Predictions of a model fitted to DFT for known or invented materials (not simulated directly)

Calculations on InB2N3 in P63mc, No. 186 (temperature: 300) with ML-r2SCAN yield a mean lattice thermal conductivity with one isotope of each element at 300 K by the Boltzmann equation in r2SCAN of 33 W/(m K).